Machine-learning estimates, not calculations

ZnTiO₃ (0001) (ilmenite structure) covered by La (001) by ML-predicted r2SCAN+rVV10 (remark: this method failed a lab check: a work of adhesion's change between two substrates) -> work of separation 2.24 J/m²